Surrogate-model predictions

[ML-predicted HSE06] beta-Ga2O3 (C2/m), Na on Ga's site next to interstitial Fe: binding energy (positive if they attract) (Na_Ga(0) + Fe_i(+2) → Na_Ga–Fe_i(+2)) = 1.08 eV
[ML-predicted HSE06] diamond cubic elemental silicon (Fd-3m, no. 227), Li–S defect pair (Li_i–S_Si): binding energy (positive if they attract) (Fermi level at mid-gap) = 0.35 eV
[estimated HSE06] BN (F-43m), C on N's site next to W on B's site: binding energy (positive if they attract) (C_N(-1) + W_B(+1) → C_N–W_B(0)) = 1.46 eV
[ML-estimated HSE06] hafnon (hafnium orthosilicate), K–Fe defect pair (K_Si–Fe_Si): binding energy (positive if they attract) (Fe_Si(-1) + K_Si(-2) → Fe_Si–K_Si(-3)) = 0 eV
[surrogate HSE06] diamond-cubic Ge (Fd-3m), H on Ge's site next to interstitial Cr: binding energy (positive if they attract) (Fermi level at the valence band's top) = 2.06 eV
[ML-predicted HSE06] monoclinic hafnium dioxide (P21/c, no. 14), P–Ca defect pair (P_Hf–Ca_Hf): binding energy (positive if they attract) (Ca_Hf(0) + P_Hf(+1) + h⁺ → Ca_Hf–P_Hf(+2)) = 1.17 eV
[ML-HSE06] α-aluminium oxide (R-3c, no. 167), Y–P defect pair (Y_Al–P_O) (remark: shallow levels aren't counted): transition level above valence band (0/-1) = 3.85 eV
[ML-HSE06] zinc-blende ZnS (F-43m, no. 216), Fe–Ag defect pair (Fe_Zn–Ag_Zn): binding energy (positive if they attract) (between neutral defects) = 0.47 eV